Surrogate-model predictions

Compound & Space group & Case & Functional & Result \\
\hline
wurtzite beryllia & P6$_{3}$mc & boron-boron pair (B$_{Be}$–B$_{Be}$) & ML-HSE & binding energy E$_{b}$ (> 0 is attractive) for (B$_{Be}$–B$_{Be}$)$^{×}$ from B$_{Be}$′ + B$_{Be}^{•}$ 1.85 eV \\
wurtzite ZnO & P63mc & Si on Zn's site next to interstitial Li & ML-estimated HSE & binding energy E$_{b}$ (> 0 is attractive) for neutral pair from neutral constituents -1.03 eV \\